Sr3As2O6 in C2/c, monoclinic / ML-r²SCAN, over all directions / mean electron effective mass 1.84 m_e
bilayer InOI / ML-r²SCAN+rVV10 (remark: this method failed a lab check) / work of separation 0.227 J/m²
Sc2ThO5 in Cmc21, orthorhombic, F at an interstitial site / an ML model of the study of a defect (r²SCAN, against HSE06's band edges) (remark: further charges may be stable) / defect's formation energy in mid-gap, under the growth that favours it -0.12 eV
monoclinic Li3BN2, C dopant on a N site / ML-HSE06 (remark: further charges may be stable) / transition level above valence band (+1/0) 0.63 eV
AgNiAl9F30 in P-1, triclinic / ML-r²SCAN+U / shear modulus 52 GPa
S in Cu at 500 K / ML-r²SCAN / free energy of segregation to grain boundaries -1.00 eV
crystalline V3ZrC4–a-ZrO2 interface / ML-r²SCAN (remark: a learned potential made the glass; this method failed a lab check) / effective work function 4.24 eV
VRh3/β-Ga2O3(-201) interface / ML-r²SCAN with HSE06 band edges (remark: this method failed a lab check) / electron barrier 0.31 eV